Neural-network predictions for materials that may not exist (not calculations):

triclinic Au₁₀In₃Pt₂WY₃ (No. 1)
functional: ML-r²SCAN
enthalpy of formation: -0.51 eV per atom

tetragonal Al₂As₅In₂Tm(112) surface (No. 76)
functional: ML-r²SCAN+rVV10
surface energy: 0.81 J/m2